A fitted model's guesses for real and hypothetical materials

According to ML-r2SCAN meta-GGA, rhombohedral intermetallic ZrHf4Ru5 in R3 has a D_calc of 12.8 g cm⁻³. According to ML-r2SCAN meta-GGA, hexagonal In6LaPdSbSc5 in P63/mmc has a D_calc of 6.51 g cm⁻³. At the ML-r2SCAN meta-GGA level, monoclinic B2CrInS6 in C2/c shows a D_calc of 3.63 g cm⁻³. At the ML-r²SCANh level, triclinic nickel cobalt vanadium oxide NiCo3V4O16 in P-1 shows a D_calc of 4.29 g cm⁻³. At the ML-r2SCAN meta-GGA level, rhombohedral In3Se3Te in R-3 shows a D_calc of 5.71 g cm⁻³. At the ML-r2SCAN meta-GGA level, monoclinic intermetallic Y3Sr7Ga4 in C2/m shows a D_calc of 3.96 g cm⁻³. At the ML-r2SCAN meta-GGA level, Rb2NiBaF6 in P-4m2 shows a D_calc of 4.52 g cm⁻³. According to ML-r2SCAN meta-GGA, orthorhombic Ba4Ca2La4O19Zn7 in Pmmn has a D_calc of 6.22 g cm⁻³. At the ML-r2SCAN meta-GGA level, cubic intermetallic Ti3Zn in Pm-3m shows a D_calc of 5.35 g cm⁻³. According to ML-r2SCAN meta-GGA, rhombohedral lanthanum magnesium nitride La2Mg3N4 in R-3m has a D_calc of 5.01 g cm⁻³. At the ML-r2SCAN meta-GGA level, tetragonal gold hafnium arsenide Au5HfAs in P4/mmm shows a D_calc of 15.8 g cm⁻³. At the ML-rev-vdW-DF2 level, rhombohedral potassium bismuth selenide KBiSe2 in R-3m shows a D_calc of 5.64 g cm⁻³.